Predictions of a model fitted to DFT (not calculations).

Q: What does ML-r2SCAN give for aluminum metaphosphate (space group Aea2, No. 41) (remark: without LO-TO splitting)?
A: The highest phonon wavenumber at q = 0 (without LO–TO splitting) is 1348 cm-1.

Q: What does ML-r2SCAN give for In₆Cr₂O₁₅ (indium chromium oxide) (space group Ccc2, No. 37) (remark: without LO-TO splitting)?
A: The highest phonon wavenumber at q = 0 (without LO–TO splitting) is 941 cm-1.

Q: What does ML-r2SCAN give for Mg₃Mn₄S₈ (magnesium manganese sulfide) (space group C2/m, No. 12) (remark: without LO-TO splitting)?
A: The highest phonon wavenumber at q = 0 (without LO–TO splitting) is 330 cm-1.

Task: estimate the ML-r2SCAN result for LaSr₂SbO₆ (space group Pc, No. 7) (remark: without LO-TO splitting).
Answer: highest phonon wavenumber at q = 0 (without LO–TO splitting) 676 cm-1